Wherever a method is named below, the value is a machine-learned estimate of what it would give, not a calculation or measurement. Some random noise has been added.

Evaluating the interface segregation energy (lowest-energy interface site minus semiconductor bulk site) for Mo at an interstitial site where ScGe meets Si(110) (remark: an idealized interface) with surrogate r2SCAN gives -1.8 eV.
Question: For Cr(110) on Y2O3(110) (bixbyite structure) with an amount of O equivalent to 1/3 ML where the two meet (remark: not checked against measurements), what is the relaxed work of separation in surrogate r2SCAN? Answer: 1.0 J/m2.
Our surrogate r2SCAN+rVV10 estimate of the relaxed work of separation (cost per unit area of detaching the film, with the impurity on the more favourable face) for wurtzite-type GaN(10-10) covered first with 10.1 atoms of F per square nanometre and then with CuZn(110) (remark: this method failed its lab check) is 1.7 J/m2.
If you need the work of separation after relaxation for the CuZn(110)/ZrN(001) (rock salt structure) interface after the addition of 12.7 atoms of S per square nanometre (remark: not checked against measurements), surrogate r2SCAN gives 0.8 J/m².
When Cl at an interstitial site sitting between the Hf5Si3 film and the Si(111) surface (remark: an idealized interface) is treated with surrogate r2SCAN, the segregation energy (dopant energy at the best interface site minus that inside the semiconductor) is -2.3 eV.
Property: best-site segregation energy; system: Ni2B (relaxed from COD 1511265) on Si(001) with S on a host lattice site at the interface (remark: an idealized interface); surrogate r2SCAN value: -1.9 eV.
The surrogate r2SCAN data give the separation energy per unit area (after relaxation, impurity kept on the side that minimizes the energy) for MgTiO3(10-14) (ilmenite structure) coated with TiN(001), with H at an areal density of 10.7 nm^-2 at the boundary (remark: not checked against measurements) as about 0.42 J/m2.
